Surrogate-model predictions

Ag₂BaSnSe₄(001) [I222]/GdTaO₄(010) [P2/c] | surrogate r2SCAN+rVV10 | work of separation (WoS): 0.5 J/m²
Na₂Se(111) [Fm-3m]/Ge₄As₂Te₇(0001) [R-3m] | surrogate r2SCAN+rVV10 | work of separation (WoS): 0.3 J/m²
SiTe₂(01-11) [P-3m1]/NbP(001) [I4₁md] | surrogate r2SCAN+rVV10 | work of separation (WoS): 3.2 J/m²
W₂C(010) [Pbcn]/Ti₃Ge(110) [I-4] | surrogate r2SCAN+rVV10 | work of separation (WoS): 5.7 J/m²
Ti₂GaN(0001) [P6₃/mmc]/CoSi(100) [P2₁3] | surrogate r2SCAN+rVV10 | work of separation (WoS): 4.6 J/m²
Tm(10-10) [P6₃/mmc]/Mg(10-11) [P6₃/mmc] | surrogate r2SCAN+rVV10 | work of separation (WoS): 1.8 J/m²
P-43m Cu3TaS4(110) on Pnnm PtO2(100) | surrogate r2SCAN+rVV10 | work of separation (WoS): 1.7 J/m²
BaSi₂O₅(100) [Pnma]/SrMg₂As₂(0001) [P-3m1] | surrogate r2SCAN+rVV10 | work of separation (WoS): 0.7 J/m²
NdGa₂(0001) [P6/mmm]/AuSn(10-10) [P6₃/mmc] | surrogate r2SCAN+rVV10 | work of separation (WoS): 2.2 J/m²
Sr₂Ru₃O₁₀(100) [C2/m]/Ni₅Ge₃(110) [C2] | surrogate r2SCAN+rVV10 | work of separation (WoS): 1.9 J/m²
BaNbO₃(100) [Pm-3m]/ZrO₂(001) [P4₂/nmc] | surrogate r2SCAN+rVV10 (remark: this method failed a lab check: work of separation) | work of separation (WoS): 1.3 J/m²
ScGe(001) [Cmcm]/LaZn₅(11-21) [P6/mmm] | surrogate r2SCAN+rVV10 | work of separation (WoS): 2 J/m²
I4/mmm TiGa3(001) on R-3m LiPb(11-20) | surrogate r2SCAN+rVV10 | work of separation (WoS): 1.5 J/m²
P-3m1 Co2AlSi2(11-20) on R-3m RbLaSe2(10-14) | surrogate r2SCAN+rVV10 (remark: this method failed a lab check: work of separation) | work of separation (WoS): 0.8 J/m²
NiS(10-11) [R3m]/Os(10-11) [P6₃/mmc] | surrogate r2SCAN+rVV10 | work of separation (WoS): 3.4 J/m²
YPt₂(111) [Fd-3m]/MgF₂(101) [P4₂/mnm] | surrogate r2SCAN+rVV10 (remark: this method failed a lab check: work of separation) | work of separation (WoS): 1.3 J/m²
NiB(010) [Cmcm]/B₁₃C₂(0001) [R-3m] | surrogate r2SCAN+rVV10 | work of separation (WoS): 2.7 J/m²
Co(10-10) [P6₃/mmc]/Ta₃N₅(001) [Cmcm] | surrogate r2SCAN+rVV10 (remark: this method failed a lab check: work of separation) | work of separation (WoS): 2.4 J/m²
Au(001)/BiOCl(001) interface | surrogate r2SCAN+rVV10 (remark: this method failed a lab check: a work of adhesion's change between two substrates) | interfacial cleavage energy: 0.4 J/m²
Fm-3m Rb2Se(111) on Cmc21 Sr2Nb2O7(010) | surrogate r2SCAN+rVV10 | work of separation (WoS): 0.3 J/m²
R-3m Bi(01-12) on Cmcm CaPtO3(001) | surrogate r2SCAN+rVV10 (remark: this method failed a lab check: work of separation) | work of separation (WoS): 1.1 J/m²
TaS₂(0001) [P6₃/mmc]/SiO₂(101) [P4₁2₁2] | surrogate r2SCAN+rVV10 (remark: this method failed a lab check: work of separation) | work of separation (WoS): 1 J/m²
R-3m RbHoS2(10-14) on F-43m InSb(111)A | surrogate r2SCAN+rVV10 | work of separation (WoS): 0.6 J/m²
Ti₂GaC(0001) [P6₃/mmc]/Cs(100) [Im-3m] | surrogate r2SCAN+rVV10 | work of separation (WoS): 0.8 J/m²